# Neural-network predictions for real and hypothetical materials (not simulated directly)

## HfGa2 on β-Ga2O3(001)
ML-r²SCAN with HSE06 band edges results
remark: this method failed a lab check
Φ$_{Bn}$: -0.05 eV

## 4H-SiC (0001) with a VSi$_{2}$ overlayer
ML-r²SCAN with HSE06 band edges results
remark: this method failed a lab check
Φ$_{Bn}$: 1.48 eV

## Si (111) with a HfSn overlayer
ML-r²SCAN with HSE06 band edges results
remark: this method failed a lab check
Φ$_{Bn}$: 0.30 eV

## CdZnTe$_{2}$ (110) with an ErPt$_{2}$ overlayer
ML-r²SCAN with HSE06 band edges results
remark: this method failed a lab check; 4f levels left out
Φ$_{Bn}$: 0.45 eV

## LaTe on CdZnTe2(110)
ML-r²SCAN with HSE06 band edges results
remark: this method failed a lab check
Φ$_{Bn}$: 0.37 eV

## Sc3CoC4 on β-Ga2O3(010)
ML-r²SCAN with HSE06 band edges results
remark: this method failed a lab check
Φ$_{Bn}$: 0.13 eV

## AlGaN$_{2}$ (000$\bar{1}$) with a PdH overlayer
ML-r²SCAN with HSE06 band edges results
remark: this method failed a lab check
Φ$_{Bn}$: 1.72 eV

## AlN (10$\bar{1}$0) with a PtBi$_{2}$ overlayer
ML-r²SCAN with HSE06 band edges results
remark: this method failed a lab check
Φ$_{Bn}$: 3.02 eV